Estimates for ideal, clean interfaces

When the NbAs2 (20-1)/Bi2TeO6 (110) interface is calculated with ML-predicted r2SCAN+rVV10 (remark: this method failed a lab check: work of separation), the ideal work of separation (W_sep) is 1.36 J/m².

When Re(0001) on TaN-ended TaN(10−11) (tungsten carbide structure) is calculated with ML-predicted r2SCAN+rVV10 (remark: this method has passed no lab check, and failed one on pairs that react), the separation work is 4.07 J/m².

We ran ML-predicted r2SCAN+rVV10 on Fm-3m TiC(100) on I4/mmm TiH2(101) and found that its ideal work of separation (W_sep) is 2.43 J/m².

When the NbIr3 (111)/ZnPtF6 (01-12) interface is calculated with ML-predicted r2SCAN+rVV10 (remark: this method failed a lab check: work of separation), the ideal work of separation (W_sep) is 1.39 J/m².

We ran ML-predicted r2SCAN+rVV10 on the VH2 (110)/Yb (110) interface and found that its ideal work of separation (W_sep) is 1.75 J/m².

When the TiGa3 (001)/Bi2O2Se (101) interface is calculated with ML-predicted r2SCAN+rVV10 (remark: this method failed a lab check: work of separation), the ideal work of separation (W_sep) is 1.64 J/m².

When the Ta3S2 (010)/CaS (100) interface is calculated with ML-predicted r2SCAN+rVV10 (remark: this method failed a lab check: work of separation), the ideal work of separation (W_sep) is 0.33 J/m².

When Pm-3n Nb3Pt(111) on Fm-3m ZrO2(111) is calculated with ML-predicted r2SCAN+rVV10 (remark: this method failed a lab check: work of separation), the ideal work of separation (W_sep) is 2.15 J/m².

We ran ML-predicted r2SCAN+rVV10 on the PdSi (011)/Pd (001) interface (remark: this method has passed no lab check, and failed one on pairs that react) and found that its separation work is 3.9 J/m².

When the AlGaAs2 (001) [zincblende (100)]/LaCuOS (102) interface is calculated with ML-predicted r2SCAN+rVV10, the ideal work of separation (W_sep) is 0.93 J/m².

When the WS2 (0001)/Fe2O3 (0001) interface is calculated with ML-predicted r2SCAN+rVV10, the ideal work of separation (W_sep) is 0.41 J/m².

When the Sr (10-10)/PdCoO2 (0001) interface is calculated with ML-predicted r2SCAN+rVV10, the ideal work of separation (W_sep) is 4.59 J/m².